Surrogate-model predictions

trigonal CaMg2As2 (0001)/tetragonal WO3 (001) junction
functional: ML-predicted r2SCAN+rVV10
work of separation: 0.82 J/m²

Pt(001) on SiC(110) (zinc blende structure)
functional: ML-predicted r2SCAN+rVV10
remark: this method failed its lab check
work of separation: 3.95 J/m²

CrB-type NiB (010)/rhombohedral LiPb (01-12) junction
functional: ML-predicted r2SCAN+rVV10
work of separation: 1.77 J/m²

tetragonal HgCdTe2 (100) [zincblende (110)]/zircon-type GdVO4 (100) junction
functional: ML-predicted r2SCAN+rVV10
work of separation: 0.5 J/m²

fcc Cu (110)/tetragonal Pd4Se (001) junction
functional: ML-predicted r2SCAN+rVV10
work of separation: 3.56 J/m²

fluorite-type NiSi2 (111)/cubic Ir (100) junction
functional: ML-predicted r2SCAN+rVV10
work of separation: 4.69 J/m²

cubic PdCu3 (110)/cubic BP (110) junction
functional: ML-predicted r2SCAN+rVV10
remark: this method failed a lab check: work of separation
work of separation: 2.5 J/m²

cubic ZrRu (100)/fcc Pt (100) junction
functional: ML-predicted r2SCAN+rVV10
work of separation: 6.16 J/m²

cubic La (110)/hexagonal Ru (0001) junction
functional: ML-predicted r2SCAN+rVV10
work of separation: 3.37 J/m²

tetragonal zirconia-type HfO2 (101)/CuZn (110) interface
functional: ML-predicted r2SCAN+rVV10
remark: this method failed a lab check: a work of adhesion's change between two substrates
work of separation: 0.73 J/m²

cubic YB6 (111)/cubic Fe3O4 (111) junction
functional: ML-predicted r2SCAN+rVV10
work of separation: 2.73 J/m²

P4/nmm TaMoN(001) on Pm-3m FeCo(110)
functional: ML-predicted r2SCAN+rVV10
work of separation: 2.4 J/m²

I41md NbAs(001) on P21 HfZrO4(001) [ferroelectric hafnia (100)]
functional: ML-predicted r2SCAN+rVV10
remark: this method failed a lab check: work of separation
work of separation: 2.46 J/m²

MoSi2-type TaNi2 (001)/monoclinic TaSb2 (20-1) junction
functional: ML-predicted r2SCAN+rVV10
work of separation: 2.9 J/m²

P63/mmc Re(0001) on Im-3m K(110)
functional: ML-predicted r2SCAN+rVV10
work of separation: 1.24 J/m²

CsCl-type TbZn (100)/α-V2C (110) junction
functional: ML-predicted r2SCAN+rVV10
work of separation: 3.89 J/m²